ML-r²SCAN gives ZnInGaSeS3 (P1, #1) (at 300 K) a frequency below which heat is carried (50%) of 39.1 cm-1.

ML-r²SCAN predicts that Ho3GaO6 (R-3) (at 300 K) has a frequency below which heat is carried (50%) of 52.6 cm-1.

ML-r²SCAN+rVV10 predicts that Na2Pb2S3 (R-3m, #166) (at 300 K) has a frequency below which heat is carried (50%) of 37.9 cm-1.

ML-r²SCAN gives Ca8Be3ZnP4N4 (P2_1/m, #11) (at 300 K) a frequency below which heat is carried (50%) of 69.7 cm-1.

ML-r²SCAN+rVV10 gives CeCuS2 (P21/c) (at 300 K) a frequency below which heat is carried (50%) of 35.8 cm-1.

ML-r²SCAN+rVV10 predicts that Fr4LiHfTlOs2Cl18 (P-31c, #163) (at 300 K) has a frequency below which heat is carried (50%) of 18.2 cm-1.

ML-r²SCAN gives CsNb3O8 (P21/m) (at 300 K) a frequency below which heat is carried (50%) of 53.0 cm-1.

ML-r²SCAN predicts that SrCr4Se7 (P2_1/c, #14) (at 300 K) has a frequency below which heat is carried (50%) of 46.3 cm-1.

ML-r²SCAN predicts that H12C19N2Cl2O2 (C2/c) (at 300 K) has a frequency below which heat is carried (50%) of 47.5 cm-1.

ML-r²SCAN+rVV10 predicts that Si2P4Pd3S18 (P21) (at 300 K) has a frequency below which heat is carried (50%) of 29.9 cm-1.

ML-r²SCAN predicts that SrLa2O4 (Fd-3m, #227) (at 300 K) has a frequency below which heat is carried (50%) of 42.3 cm-1.

ML-r²SCAN+U predicts that Cu2CoSeO6 (C2/c, #15) (at 300 K) has a frequency below which heat is carried (50%) of 63.2 cm-1.